Estimated by a model fitted to DFT

compound  method  remark  work of separation W$_{sep}$ [J m⁻²]
Pm$\bar{3}$m LaB$_{6}$ (111) on top of P6$_{3}$/mmc Al$_{5}$C$_{3}$N (0001)  ML-estimated r2SCAN+rVV10  this method failed a lab check: work of separation  0.95
R-3m PdCoO2(0001) on P6222 NbSi2(0001)  ML-estimated r2SCAN+rVV10  -  5.59
P-6m2 TaN(10-10) on Fm-3m PtIn2(110)  ML-estimated r2SCAN+rVV10  -  1.28
Im$\bar{3}$m Li (110) on top of P6$_{3}$/mmc Os (10$\bar{1}$1)  ML-estimated r2SCAN+rVV10  -  3.08
Fm$\bar{3}$m Co$_{2}$FeAl (100) on top of Fd$\bar{3}$m Si (100)  ML-estimated r2SCAN+rVV10  this method failed a lab check: work of separation  5.24
I4/m Ta$_{4}$N$_{5}$ (100) on top of R$\bar{3}$m KSmS$_{2}$ (0001)  ML-estimated r2SCAN+rVV10  this method failed a lab check: work of separation  1.04
Pm-3m LaSn3(110) on Pm-3m FeCo(110)  ML-estimated r2SCAN+rVV10  -  2.65
Fd$\bar{3}$m LiZn (110) on top of P6$_{3}$/mmc Co (0001)  ML-estimated r2SCAN+rVV10  -  3.09
Immm K2PtS2(011) on Pnma GeSe(001)  ML-estimated r2SCAN+rVV10  -  0.31
Cmcm Pd$_{3}$Te$_{2}$ (021) on top of C2/m Lu$_{2}$Si$_{2}$O$_{7}$ (110)  ML-estimated r2SCAN+rVV10  this method failed a lab check: work of separation  0.65
P6$_{3}$/mcm Ta$_{5}$N$_{6}$ (0001) on top of Fm$\bar{3}$m Co$_{2}$FeAl (111)  ML-estimated r2SCAN+rVV10  -  2.68
Fm$\bar{3}$m ThGe (100) on top of P2$_{1}$3 ZrOS (100)  ML-estimated r2SCAN+rVV10  this method failed a lab check: work of separation  1.41
R$\bar{3}$m B (01$\bar{1}$2) on top of R3m Ga$_{3}$PO$_{7}$ (11$\bar{2}$0)  ML-estimated r2SCAN+rVV10  -  3.74
Pnma NiSi (111) on top of Fm$\bar{3}$m Pt (100)  ML-estimated r2SCAN+rVV10  -  4.82
I4/mcm Co$_{2}$B (110) on top of I4/mmm Sr$_{4}$P$_{2}$O (001)  ML-estimated r2SCAN+rVV10  this method failed a lab check: work of separation  1.87
Fddd TiSi$_{2}$ (111) on top of Fm$\bar{3}$m Ac (100)  ML-estimated r2SCAN+rVV10  -  2.29
P6/mmm NbAu2(10-10) on C2/c CaGa4O7(100)  ML-estimated r2SCAN+rVV10  this method failed a lab check: work of separation  3.36
F$\bar{4}$3m GaSb (110) on top of Pnnm OsSb$_{2}$ (010)  ML-estimated r2SCAN+rVV10  -  1.38
P4/mbm RbAlF4(001) on P21/c TaON(100)  ML-estimated r2SCAN+rVV10  -  0.25
Pa-3 RuS2(100) on Pm-3m KMgH3(100)  ML-estimated r2SCAN+rVV10  -  0.88
Pm$\bar{3}$m TiRe (100) on top of P$\bar{4}$m2 AlInAs$_{2}$ (100) [zincblende (110)]  ML-estimated r2SCAN+rVV10  this method failed a lab check: work of separation  3.42
Fm$\bar{3}$m Rh (100) on top of P6$_{3}$/mmc WS$_{2}$ (0001)  ML-estimated r2SCAN+rVV10  this method failed a lab check: work of separation  1.8
Pm-3m NiAl(110) on C2/c VS4(010)  ML-estimated r2SCAN+rVV10  this method failed a lab check: work of separation  0.96
Pm$\bar{3}$m BaMoO$_{3}$ (110) on top of I$\bar{4}$2m Cu$_{2}$CdGeSe$_{4}$ (001)  ML-estimated r2SCAN+rVV10  this method failed a lab check: work of separation  0.62
P6$_{3}$/mmc BN (0001) on top of R$\bar{3}$m TlSbTe$_{2}$ (0001)  ML-estimated r2SCAN+rVV10  -  0.22
Fm$\bar{3}$m Rh (111) on top of I4/mmm WSi$_{2}$ (101)  ML-estimated r2SCAN+rVV10  -  4.72
Fd$\bar{3}$m LuIr$_{2}$ (100) on top of P4/nmm BiOBr (001)  ML-estimated r2SCAN+rVV10  this method failed a lab check: work of separation  0.75
orthorhombic ZnO2H2(001)/hexagonal BaNiO3(11-20) stack  ML-estimated r2SCAN+rVV10  -  1.1
Pm$\bar{3}$m TiRu (100) on top of Pm$\bar{3}$m TiIr$_{3}$ (110)  ML-estimated r2SCAN+rVV10  -  5.9
P6$_{3}$/mmc Mg (0001) on top of Pm$\bar{3}$m ScRh$_{3}$ (100)  ML-estimated r2SCAN+rVV10  -  3.65
Fd$\bar{3}$m LaPt$_{2}$ (111) on top of Imma BaAg$_{2}$ (011)  ML-estimated r2SCAN+rVV10  -  1.41
hexagonal Zr3Al3C5(0001)/rhombohedral BaSnF6(11-20) stack  ML-estimated r2SCAN+rVV10  this method failed a lab check: work of separation  3.26